Estimated by a model fitted to DFT

4H-SiC, defect pair of a Ti-on-C substitution and a vanadium-on-Si substitution / surrogate HSE06 hybrid DFT / E_bind for Ti_{C}⁰ + vanadium_{Si}⁺ -> (Ti_{C}–vanadium_{Si})⁺ (positive = bound): 1.1 eV